Surrogate-model predictions

film of cubic actinium dihydride (110) on ferroelectric orthorhombic zirconia(110) by ML-r2SCAN+rVV10 (remark: this method failed a lab check: work of separation) -> ideal work of separation 1.47 J m-2
I41/amd Mo2N(001) on P42/mnm MgSb2O6(100) by ML-r2SCAN+rVV10 (remark: this method failed a lab check: work of separation) -> ideal work of separation 2.67 J m-2
film of cubic V3Sb(100) on tetragonal Ti5Si4(001) by ML-r2SCAN+rVV10 -> ideal work of separation 4.68 J m-2
film of tantalum nitride (10-10) (P-6m2) on rhombohedral cesium oxide (10-14) by ML-r2SCAN+rVV10 (remark: this method failed a lab check: work of separation) -> ideal work of separation 0.75 J m-2
film of δ-NbN(100) on rock-salt thorium monoselenide (100) by ML-r2SCAN+rVV10 -> ideal work of separation 1.28 J m-2
film of cubic beryllium selenide (111)A on monoclinic vanadium pentoxide (001) by ML-r2SCAN+rVV10 -> ideal work of separation 1.1 J m-2
film of bcc potassium(110) on tetragonal pentavanadium trisilicide (110) by ML-r2SCAN+rVV10 -> ideal work of separation 1.15 J m-2
film of cubic hafnium oxide (111) on cubic lithium selenide (111) by ML-r2SCAN+rVV10 -> ideal work of separation 0.65 J m-2
film of hexagonal chromium aluminum carbide (0001) on cubic cobalt monosilicide (110) by ML-r2SCAN+rVV10 -> ideal work of separation 4.26 J m-2
film of hexagonal praseodymium(0001) on tetragonal pentatungsten trisilicide (110) by ML-r2SCAN+rVV10 -> ideal work of separation 3.21 J m-2
film of monoclinic tantalum diarsenide (10-1) on titanium disilicide (010) (Cmcm) by ML-r2SCAN+rVV10 -> ideal work of separation 2.29 J m-2
diamond-structured carbon(111) with a copper(001) overlayer by ML-r2SCAN+rVV10 (remark: this method failed its lab check) -> ideal work of separation 1.56 J m-2
I4/mmm BaO2(001) on C2/m AlNbO4(20-1) by ML-r2SCAN+rVV10 -> ideal work of separation 0.45 J m-2
film of 1T'-MoTe2(001) on cubic iridium(111) by ML-r2SCAN+rVV10 -> ideal work of separation 1.68 J m-2
film of trigonal tantalum hemicarbide (0001) on orthorhombic barium carbonate (001) by ML-r2SCAN+rVV10 (remark: this method failed a lab check: work of separation) -> ideal work of separation 0.54 J m-2
Fddd TiGe2(001) on P21212 Pd7Se4(010) by ML-r2SCAN+rVV10 -> ideal work of separation 2.56 J m-2